| Compound | Symmetry | Functional | E_form [eV atom⁻¹] |
|---|---|---|---|
| In₃Pt₂Sr | C2/m | ML-r²SCAN | -0.72 |
| Mo₂Fe₄Mn | I4/mmm | ML-r²SCAN | 0.17 |
| PbCeSr₂O | P4/mmm | ML-r2SCAN+rVV10 | -1.62 |
| Pd₄Sn₁₂InTm | P-62m | ML-r2SCAN+rVV10 | -0.25 |
| ZrAsO | P4/nmm | ML-r²SCAN | -2.16 |
| LiCa2SbO | P4/mmm | ML-r2SCAN+rVV10 | -1.93 |
| TlInF4 | Pbcm | ML-r²SCAN | -2.55 |
| C₁₈H₂₀In₂N₈ | P1 | ML-r2SCAN+rVV10 | 0.01 |
| Na2Nb2MoSO12 | C2 | ML-HSE06 | -2.18 |
| Th₂Si₃ | Imm2 | ML-r²SCAN | -0.68 |
| BaSr2ZrO5 | Immm | ML-optB86b-vdW | -3.21 |
| Ni₅La₅Sb | P3m1 | ML-r²SCAN | -0.46 |